RbI (100) (Fm$\bar{3}$m)/AlP (110) (F$\bar{4}$3m) stack
functional: ML-r2SCAN+rVV10 with HSE06 band edges
valence offset (film less substrate): -0.81 eV

melt-quenched amorphous Si$_{0.67}$Ca$_{0.22}$Zr$_{0.11}$O$_x$N$_y$ (N/(N+O) = 0.44)
functional: ML-r²SCAN
remark: a learned potential made the glass
static dielectric constant: 10.1

amorphous Si69B31 oxynitride with 33% N
functional: ML-r2SCAN+rVV10
remark: a learned potential made the glass
density: 2.32 g/cm³

tetragonal Al$_2$SnSe (No. 122), N substitutional on Se
functional: ML-HSE
remark: further charges may be stable
transition level above valence band (0/-1): 0.03 eV

orthorhombic Hf$_5$Ir$_6$In (No. 71)
functional: ML-r²SCAN
formation energy: -0.93 eV per atom

triclinic ordered AgCd$_{0.5}$Zn$_{1.5}$GaS$_4$ (No. 1), Al substitutional on Zn
functional: ML-r2SCAN with HSE06 band edges
remark: further charges may be stable
transition level above valence band (+1/0): 2.66 eV

TiAl$_3$ on Cd$_2$SeTe (001)
functional: ML-r²SCAN
interface energy: 0.80 J/m²

rhombohedral TeSe$_2$ (No. 166), Sb substitutional on Se, Δμ at the growth limit of lowest defect ΔH$_f$
functional: ML-r2SCAN+rVV10 with HSE06 band edges
remark: further charges may be stable
formation energy with Fermi level in mid gap: 0.87 eV

a-SiO$_2$/a-HfO$_2$ (oxide layer: 75% V + 25% Ti)
functional: ML-r²SCAN
remark: a learned potential made the glass; this method failed a lab check; the HfO2 is largely crystalline
threshold shift: -0.220 V

a-SiO$_2$/a-HfO$_2$ (oxide layer: 50% P + 50% Ti, 3.6×10¹⁴ cations/cm²)
functional: ML-r²SCAN
remark: a learned potential made the glass; this method failed a lab check; the HfO2 is largely crystalline
threshold shift: -0.310 V

monoclinic Zr$_2$PdPtSn$_2$ (No. 6), temperature: 300
functional: ML-r²SCAN
mean lattice thermal conductivity with one isotope of each element at 300 K by the Boltzmann equation in r2SCAN: 10.9 W/(m K)

melt-quenched amorphous SiO$_2$-Al$_2$O$_3$-MgO (24.2 mol% Al$_2$O$_3$ and 2.5 mol% MgO, balance SiO$_2$)
functional: ML-r2SCAN+rVV10
remark: a learned potential made the glass
formation energy: -3.02 eV/atom